Rough figures, taken from calculations and perturbed at random

With approximate HSE06, we obtain for interstitial O next to interstitial O in InGaZnO4 (P2/m) (an ordered alloy) (remark: O_i–O_i(-4) may not be converged; at or just beyond a band edge in HSE06) an E_CBM - E(-2/-4) of -0.06 eV.
Calculations on the (Cuᵢ + La_{Al}) complex in sapphire (aluminum oxide) with approximate HSE06 (remark: La_Al–Cu_i(+4) may not be converged) yield an E_CBM - E(+4/+3) of 7.76 eV.